Values estimated by a neural network for possibly hypothetical materials

ML-DFT (r2SCAN) predicts that a (111) slab of K2Ca2WO6 (C2/m, monoclinic) has a tensile surface stress averaged over directions of 0.22 N/m. ML-DFT (r2SCAN) predicts that a (100) slab of Zn2GdO2N (Cmc21, orthorhombic) has a tensile surface stress averaged over directions of -0.57 N/m. ML-DFT (r2SCAN) predicts that the (011) surface of TaTi (Imma) has a tensile surface stress averaged over directions of 1.90 N/m. ML-DFT (r2SCAN) gives a (001) slab of KZn(BH4)Br2 (P21/m, monoclinic) a tensile surface stress averaged over directions of 0.08 N/m. ML-r2SCAN+rVV10 predicts that the (100) surface of HgTe (F-43m) has a tensile surface stress averaged over directions of 0.35 N/m. ML-DFT (r2SCAN) predicts that a (11-1) slab of Fe6Sb3Au3O20 (C2/c, monoclinic) has a tensile surface stress averaged over directions of 1.11 N/m. ML-r2SCAN+U gives the (11-20) surface of BaMn2F6 (P-31m) a tensile surface stress averaged over directions of 0.31 N/m. ML-DFT (r2SCAN) predicts that the (001) surface of Ca2Rh2Al (Immm) has a tensile surface stress averaged over directions of 1.52 N/m.